Surrogate-model predictions

monoclinic HfO2 (space group P21/c), Cd on Hf's site next to interstitial N by ML-estimated HSE06 -> E_bind for Fermi level at the host's own trapped hole's level (positive means attraction) 0.92 eV
4H-silicon carbide, (Mg_{Si}–Ni_{i}) defect complex by ML-estimated HSE06 -> E_bind for Fermi energy at the valence band edge (positive means attraction) 1.04 eV